Surrogate-model predictions

{"formula": "R-3m SrCN2(01-12) with a P63/mmc AlTi4N3(0001) overlayer", "xc": "estimated r2SCAN+rVV10", "remark": "this method failed a lab check: work of separation", "ideal work of separation (W_sep) [J m-2]": 1.3}
{"formula": "I4/mmm Ba2HfS4(001) with a Pnnm Ti2Se(100) overlayer", "xc": "estimated r2SCAN+rVV10", "remark": "this method failed a lab check: work of separation", "ideal work of separation (W_sep) [J m-2]": 1.2}
{"formula": "Im-3m W(110) with a Pm-3m ZrRh3(110) overlayer", "xc": "estimated r2SCAN+rVV10", "ideal work of separation (W_sep) [J m-2]": 5.4}
{"formula": "Pm-3m NdZn(100) on P3112 V6C5(0001)", "xc": "estimated r2SCAN+rVV10", "ideal work of separation (W_sep) [J m-2]": 3.8}
{"formula": "Sn(100) bonded to rock salt-structured SrO(001)", "xc": "estimated r2SCAN+rVV10", "remark": "this method failed a lab check: a work of adhesion's change between two substrates", "separation work [J m-2]": 0.7}
{"formula": "Fm-3m YH2(111) on Fm-3m Mg2Ge(110)", "xc": "estimated r2SCAN+rVV10", "remark": "this method failed a lab check: work of separation", "ideal work of separation (W_sep) [J m-2]": 1.2}
{"formula": "R-3m RbPrSe2(0001) with an I4/mcm Ta2Ni(110) overlayer", "xc": "estimated r2SCAN+rVV10", "remark": "this method failed a lab check: work of separation", "ideal work of separation (W_sep) [J m-2]": 0.6}
{"formula": "Fd-3m Ge(110) with a P2/c GdTaO4(001) overlayer", "xc": "estimated r2SCAN+rVV10", "ideal work of separation (W_sep) [J m-2]": 0.9}
{"formula": "Pnma SrSnO3(001) with a Fd-3m ZnGa2O4(110) overlayer", "xc": "estimated r2SCAN+rVV10", "ideal work of separation (W_sep) [J m-2]": 2.7}
{"formula": "Fm-3m InTe(110) with a P-3m1 Sc2C(0001) overlayer", "xc": "estimated r2SCAN+rVV10", "ideal work of separation (W_sep) [J m-2]": 2.3}
{"formula": "Im-3m Fe(110) with a R-3c Ti2O3(01-12) overlayer", "xc": "estimated r2SCAN+rVV10", "ideal work of separation (W_sep) [J m-2]": 2.9}
{"formula": "Fd-3m LiZn(100) with a P42/mnm IrO2(101) overlayer", "xc": "estimated r2SCAN+rVV10", "ideal work of separation (W_sep) [J m-2]": 3.3}
{"formula": "P63/mmc Mg(10-10) with a Pm-3n Nb3Sn(100) overlayer", "xc": "estimated r2SCAN+rVV10", "ideal work of separation (W_sep) [J m-2]": 2.3}
{"formula": "P21/c MoO2(10-1) with a Fm-3m Yb(110) overlayer", "xc": "estimated r2SCAN+rVV10", "ideal work of separation (W_sep) [J m-2]": 2.2}
{"formula": "Fm-3m Au(111) with a Pm-3m Sr3SnO(110) overlayer", "xc": "estimated r2SCAN+rVV10", "ideal work of separation (W_sep) [J m-2]": 1.4}
{"formula": "I41/a CaMoO4(101) with an I4/mcm CuAl2(101) overlayer", "xc": "estimated r2SCAN+rVV10", "remark": "this method failed a lab check: work of separation", "ideal work of separation (W_sep) [J m-2]": 0.8}